Surrogate-model predictions

Calculations on Pm-3m ThRh3(100) on P-4m2 InGaP2(100) [zincblende (110)] with ML-predicted r2SCAN+rVV10 (remark: this method failed a lab check: work of separation) yield a separation work of 4.22 J m-2.
Calculations on ScPd3(100) on MgAl2C2(0001) with ML-predicted r2SCAN+rVV10 (remark: this method failed a lab check: work of separation) yield a separation work of 2.76 J m-2.
Calculations on Pnma MoO3(100) on C2/m As2Te3(001) with ML-predicted r2SCAN+rVV10 yield a separation work of 0.3 J m-2.
Calculations on Rh(100) on TiSi(001) with ML-predicted r2SCAN+rVV10 yield a separation work of 4.79 J m-2.
With ML-predicted r2SCAN+rVV10, we obtain for I4/mmm SrGa4(103) on Fm-3m TiN(100) a separation work of 0.95 J m-2.
With ML-predicted r2SCAN+rVV10, we obtain for Li2Te(111) on Rb2SnCl6(111) a separation work of 0.25 J m-2.
With ML-predicted r2SCAN+rVV10, we obtain for NbP(001) on rhombohedral GeTe(11-20) (remark: this method failed a lab check: work of separation) a separation work of 2.63 J m-2.
With ML-predicted r2SCAN+rVV10, we obtain for a Cu(001) coating on cubic perovskite-structured KTaO3(110) (remark: this method failed a lab check: a work of adhesion's change between two substrates) an ideal work of separation (W_sep) of 0.93 J m-2.